## Im$\bar{3}$m Fe(110) on a P$\bar{3}$m1 MgBe$_{2}$N$_{2}$(10$\bar{1}$1) substrate
ML-r2SCAN+rVV10 with HSE06 band edges results
remark: this method failed a lab check
E$_{c}$ − E$_{F}$ at the interface: 3.36 eV

## Fm$\bar{3}$m ScSe(100) on a F$\bar{4}$3m BeTe(110) substrate
ML-r2SCAN+rVV10 with HSE06 band edges results
remark: this method failed a lab check
E$_{c}$ − E$_{F}$ at the interface: 1.03 eV

## Pmmn RuB2(001) on P-3m1 CaZn2P2(10-11)
ML-r2SCAN+rVV10 with HSE06 band edges results
remark: this method failed a lab check
E$_{c}$ − E$_{F}$ at the interface: 0.82 eV

## P6$_{3}$/mmc Ru(0001) on a F$\bar{4}$3m BAs(111)B substrate
ML-r2SCAN+rVV10 with HSE06 band edges results
remark: this method failed a lab check
E$_{c}$ − E$_{F}$ at the interface: 1.27 eV

## P42/mnm RuO2(101) on R-3 CaPdF6(01-12)
ML-r2SCAN+rVV10 with HSE06 band edges results
remark: this method failed a lab check
E$_{c}$ − E$_{F}$ at the interface: 0.83 eV

## Fddd TiGe$_{2}$(111) on a Fm$\bar{3}$m MgO(100) substrate
ML-r2SCAN+rVV10 with HSE06 band edges results
remark: this method failed a lab check
E$_{c}$ − E$_{F}$ at the interface: 4.17 eV

## I41/amd Mo2N(101) on F-43m InSb(111)A
ML-r2SCAN+rVV10 with HSE06 band edges results
remark: this method failed a lab check
E$_{c}$ − E$_{F}$ at the interface: -0.06 eV

## Fm$\bar{3}$m Pt(111) on a F$\bar{4}$3m ScPtSb(110) substrate
ML-r2SCAN+rVV10 with HSE06 band edges results
remark: this method failed a lab check
E$_{c}$ − E$_{F}$ at the interface: 0.84 eV

## Pm$\bar{3}$m PrCd(100) on a P2$_{1}$/c ZrO$_{2}$(111) substrate
ML-r2SCAN+rVV10 with HSE06 band edges results
remark: this method failed a lab check; 4f levels left out
E$_{c}$ − E$_{F}$ at the interface: 0.60 eV

## P6$_{3}$/mmc AlTi$_{4}$N$_{3}$(0001) on an Ibam SiS$_{2}$(110) substrate
ML-r2SCAN+rVV10 with HSE06 band edges results
remark: this method failed a lab check
E$_{c}$ − E$_{F}$ at the interface: 1.70 eV

## Pnnm PtGe2(010) on P-4m2 AlGaAs2(100) [zincblende (110)]
ML-r2SCAN+rVV10 with HSE06 band edges results
remark: this method failed a lab check
E$_{c}$ − E$_{F}$ at the interface: 1.12 eV

## P6$_{3}$/mmc NiSb(0001) on a P$\bar{6}$m2 GaSe(0001) substrate
ML-r2SCAN+rVV10 with HSE06 band edges results
remark: this method failed a lab check
E$_{c}$ − E$_{F}$ at the interface: 0.49 eV

## P6$_{3}$/mmc Ho(10$\bar{1}$0) on a P6$_{3}$mc BeS(11$\bar{2}$0) substrate
ML-r2SCAN+rVV10 with HSE06 band edges results
remark: this method failed a lab check; 4f levels left out
E$_{c}$ − E$_{F}$ at the interface: 1.26 eV

## Fm$\bar{3}$m Al(111) on a Pm$\bar{3}$m KZnF$_{3}$(100) substrate, fit 3
ML-r2SCAN+rVV10 with HSE06 band edges results
remark: this method failed a lab check
E$_{c}$ − E$_{F}$ at the interface: 2.01 eV

## R$\bar{3}$m PtCoO$_{2}$(0001) on a F$\bar{4}$3m SiC(110) substrate
ML-r2SCAN+rVV10 with HSE06 band edges results
remark: this method failed a lab check
E$_{c}$ − E$_{F}$ at the interface: 0.84 eV

## I4$_{1}$md TaAs(001) on a F$\bar{4}$3m InP(110) substrate
ML-r2SCAN+rVV10 with HSE06 band edges results
remark: this method failed a lab check
E$_{c}$ − E$_{F}$ at the interface: 0.50 eV

## Cmcm TiSi$_{2}$(021) on a Fm$\bar{3}$m CdF$_{2}$(110) substrate, fit 2
ML-r2SCAN+rVV10 with HSE06 band edges results
remark: this method failed a lab check
E$_{c}$ − E$_{F}$ at the interface: 0.24 eV

## Fm-3m ScB12(110) on R-3 Te4O9(0001), fit 2
ML-r2SCAN+rVV10 with HSE06 band edges results
remark: this method failed a lab check
E$_{c}$ − E$_{F}$ at the interface: 0.61 eV

## P-62m TaN(10-10) on I4/mmm SnF4(001)
ML-r2SCAN+rVV10 with HSE06 band edges results
remark: this method failed a lab check
E$_{c}$ − E$_{F}$ at the interface: 0.00 eV

## C2/m Ni$_{3}$Sn$_{4}$(100) on an I4$_{1}$/amd Mg$_{2}$NF(001) substrate, fit 3
ML-r2SCAN+rVV10 with HSE06 band edges results
remark: this method failed a lab check
E$_{c}$ − E$_{F}$ at the interface: 1.59 eV

## Pnma PtSi(011) on R-3c AlF3(10-11)
ML-r2SCAN+rVV10 with HSE06 band edges results
remark: this method failed a lab check
E$_{c}$ − E$_{F}$ at the interface: 3.33 eV

## P6$_{3}$/mmc V$_{2}$AlC(0001) on an Ima2 Ca$_{2}$Al$_{2}$O$_{5}$(010) substrate
ML-r2SCAN+rVV10 with HSE06 band edges results
remark: this method failed a lab check
E$_{c}$ − E$_{F}$ at the interface: 1.25 eV

## P6$_{3}$/mmc MnAs(10$\bar{1}$0) on a Fm$\bar{3}$m Na$_{2}$Te(111) substrate
ML-r2SCAN+rVV10 with HSE06 band edges results
remark: this method failed a lab check
E$_{c}$ − E$_{F}$ at the interface: 1.91 eV

## P63/mmc Ru(10-10) on Cc Cu2SnS3(010)
ML-r2SCAN+rVV10 with HSE06 band edges results
remark: this method failed a lab check
E$_{c}$ − E$_{F}$ at the interface: -0.13 eV

## P4/mmm Sr$_{2}$Nb$_{5}$O$_{9}$(001) on a R$\bar{3}$m YOF(0001) substrate
ML-r2SCAN+rVV10 with HSE06 band edges results
remark: this method failed a lab check
E$_{c}$ − E$_{F}$ at the interface: 1.59 eV

## P6/mmm LaGa$_{2}$(10$\bar{1}$2) on a Pnma Sb$_{2}$S$_{3}$(100) substrate
ML-r2SCAN+rVV10 with HSE06 band edges results
remark: this method failed a lab check
E$_{c}$ − E$_{F}$ at the interface: 0.40 eV

## P213 CoSi(100) on Fm-3m MgO(100)
ML-r2SCAN+rVV10 with HSE06 band edges results
remark: this method failed a lab check
E$_{c}$ − E$_{F}$ at the interface: 3.13 eV

## P$\bar{3}$m1 PtTe$_{2}$(0001) on a Pm$\bar{3}$m BaSnO$_{3}$(100) substrate
ML-r2SCAN+rVV10 with HSE06 band edges results
remark: this method failed a lab check
E$_{c}$ − E$_{F}$ at the interface: 0.63 eV

## Pm$\bar{3}$m MgPd(100) on a Cmce Bi$_{2}$TeO$_{6}$(111) substrate
ML-r2SCAN+rVV10 with HSE06 band edges results
remark: this method failed a lab check
E$_{c}$ − E$_{F}$ at the interface: -0.03 eV

## P63/mmc Zr(0001) on F-43m GaAs(111)B
ML-r2SCAN+rVV10 with HSE06 band edges results
remark: this method failed a lab check
E$_{c}$ − E$_{F}$ at the interface: 0.84 eV

## Fddd TiGe$_{2}$(111) on a F$\bar{4}$3m ZnS(100) substrate, fit 2
ML-r2SCAN+rVV10 with HSE06 band edges results
remark: this method failed a lab check
E$_{c}$ − E$_{F}$ at the interface: 1.89 eV

## Fm$\bar{3}$m TiN(100) on a Fddd Ag$_{2}$SeO$_{4}$(011) substrate
ML-r2SCAN+rVV10 with HSE06 band edges results
remark: this method failed a lab check
E$_{c}$ − E$_{F}$ at the interface: 0.00 eV